Estimates for ideal, clean interfaces

crystal; functional; remark; ideal work of separation [J m-2]
Fm-3m Th(111) on P63/mmc Ta2GaC(0001); estimated r2SCAN+rVV10; -; 3.6
hexagonal Y5Ge3(0001)/rhombohedral RbSmSe2(0001) interface; estimated r2SCAN+rVV10; this method failed a lab check: work of separation; 0.8
tetragonal Mo2B(001)/tetragonal CuAu(001) interface; estimated r2SCAN+rVV10; -; 4.3
hexagonal Ho(10-10)/δ-Ni2Si(100) interface; estimated r2SCAN+rVV10; -; 3.9
cubic TiC(100)/orthorhombic RuSb2(010) interface; estimated r2SCAN+rVV10; this method failed a lab check: work of separation; 1.3
Fm-3m HoN(100) on Fd-3m C(110); estimated r2SCAN+rVV10; -; 1.8
β-W(100)/tetragonal Co2B(211) interface; estimated r2SCAN+rVV10; -; 5.2
cubic CdS(110)/stannite Cu2CdGeTe4(110) interface; estimated r2SCAN+rVV10; -; 0.7
tetragonal HfH2(101)/CsCl-type NdCd(100) interface; estimated r2SCAN+rVV10; -; 2
D022 NbGa3(112)/CsCl-type YbIn(110) interface; estimated r2SCAN+rVV10; -; 2.2
hexagonal Ru7B3(10-10)/PbFCl-type BaHBr(001) interface; estimated r2SCAN+rVV10; this method failed a lab check: work of separation; 0.9
orthorhombic FeB(110)/spinel ZnRh2O4(110) interface; estimated r2SCAN+rVV10; this method failed a lab check: work of separation; 3.2
Pm-3m Rb3AuO(100) on Cmc21 Ca3Ti2O7(100); estimated r2SCAN+rVV10; -; 0.5
c-BN(110)/orthorhombic YAlO3(100) interface; estimated r2SCAN+rVV10; -; 2.1
hexagonal Ti2GaC(0001)/trigonal SnS2(0001) interface; estimated r2SCAN+rVV10; this method failed a lab check: work of separation; 4.1
cubic BaMoO3(110)/hexagonal InGaO3(0001) interface; estimated r2SCAN+rVV10; this method failed a lab check: work of separation; 2.1
L12 ThRh3(110)/fcc Ag(111) interface; estimated r2SCAN+rVV10; -; 2.7
cubic ScAl3(111)/trigonal AlPO4(0001) interface; estimated r2SCAN+rVV10; this method failed a lab check: work of separation; 1.4
tetragonal TiSb2(101)/tetragonal Zr2Si(101) interface; estimated r2SCAN+rVV10; -; 3.1
I4/mmm Gd2BiO2(101) on P4/nmm BiOF(001); estimated r2SCAN+rVV10; this method failed a lab check: work of separation; 1.1
Fe(110)/YF3(001) interface; estimated r2SCAN+rVV10; this method failed a lab check: a work of adhesion's change between two substrates; 0.9
orthorhombic RuB2(001)/AlB2-type YSi2(10-11) interface; estimated r2SCAN+rVV10; -; 3.2
P63/mmc Hf(10-10) on Pm-3m MgAg(100); estimated r2SCAN+rVV10; -; 2.8
hexagonal Pt2Ge(10-10)/fcc Rh(110) interface; estimated r2SCAN+rVV10; -; 4.1
cubic ZnAl2O4(111)/hexagonal MoS2(0001) interface; estimated r2SCAN+rVV10; -; 1
bcc Mo(110)/orthorhombic OsAs2(010) interface; estimated r2SCAN+rVV10; this method failed a lab check: work of separation; 3.5
orthorhombic CuTe(001)/hexagonal MoSe2(0001) interface; estimated r2SCAN+rVV10; this method failed a lab check: work of separation; 0.3
cubic LaB6(111)/orthorhombic CoB(001) interface; estimated r2SCAN+rVV10; -; 3.3
hexagonal Zn(0001)/zinc-blende BeTe(100) interface; estimated r2SCAN+rVV10; this method failed a lab check: work of separation; 0.7
cubic ZrMo2(111)/grossite CaAl4O7(100) interface; estimated r2SCAN+rVV10; this method failed a lab check: work of separation; 1.9
Pt3Sn(111)/TaSi2(0001) interface; estimated r2SCAN+rVV10; this method has passed no lab check, and failed one on pairs that react; 3.9
ZrSi2-type HfGe2(010)/cubic HfN(100) interface; estimated r2SCAN+rVV10; -; 2.5